# Properties predicted by machine learning for known or invented materials

We ran ML-r2SCAN+rVV10 on monoclinic La4SbAs2Te (space group P2/m) and found that its plasma energy is 3.16 eV. We ran ML-DFT (r2SCAN) on triclinic NiMo6Te8 (space group P1) and found that its plasma energy is 0.76 eV. We ran ML-DFT (r2SCAN) on tetragonal Mg9GaSn2 (space group P4/mmm) and found that its plasma energy is 6.49 eV. We ran ML-DFT (r2SCAN) on tetragonal Mn2Co3Sn (space group P4/mmm) and found that its plasma energy is 3.29 eV. We ran ML-DFT (r2SCAN) on LiMgCuAl (space group I-4m2) and found that its plasma energy is 7.14 eV. When orthorhombic AuAl5Si4 (space group Amm2) is calculated with ML-DFT (r2SCAN), the plasma energy is 4.08 eV. We ran ML-DFT (r2SCAN) on orthorhombic La10InSn3 (space group Pmn2_1) and found that its plasma energy is 1.43 eV. When VNi2Sb (space group P4/mmm) is calculated with ML-DFT (r2SCAN), the plasma energy is 3.36 eV. We ran ML-DFT (r2SCAN) on TiNi4Zn5 (space group P4/mmm) and found that its plasma energy is 4.33 eV. We ran ML-DFT (r2SCAN) on orthorhombic La5Ru2Ag2 (space group Cmce) and found that its plasma energy is 2.14 eV. When orthorhombic RbAg4Sb12 (space group F222) is calculated with ML-r2SCAN, from the Fermi surface, the average plasma frequency is 2.78 eV. We ran ML-DFT (r2SCAN) on tetragonal Sc3Ag5 (space group P4mm) and found that its plasma energy is 3.39 eV. We ran ML-r2SCAN, from the Fermi surface on tetragonal ScPt9Sn2 (space group P4/mmm) and found that its average plasma frequency is 2.57 eV. We ran ML-DFT (r2SCAN) on orthorhombic TiVCo (space group Amm2) and found that its plasma energy is 1.84 eV. When monoclinic Ca5MgNi4 (space group C2/m) is calculated with ML-DFT (r2SCAN), the plasma energy is 2.83 eV. We ran ML-DFT (r2SCAN) on Ta14MoGa (space group P4/mmm) and found that its plasma energy is 5.31 eV.